InAs/Al0.625Ga0.375As0.125Sb0.875 heterostructure on a (110) In0.9375Ga0.0625As substrate by ML-HSE06 with spin–orbit coupling (remark: this method failed a lab check) -> ΔEc (second layer relative to the first layer) 1.29 eV
cubic GaP(111)A covered by rhombohedral YI3(0001), coincidence cell 2 by ML-r2SCAN+rVV10 with HSE06 band edges -> ΔEv (film relative to the substrate) -2.07 eV
a-Si9Te25Se66 by ML-HSE06 (remark: a learned potential made the glass) -> predicted energy gap excluding band tails 1.79 eV
Zr8FeCoNiPt(10-12) surface in P6/mmm, No. 191 by ML-r²SCAN -> γ_surf 1.83 J/m²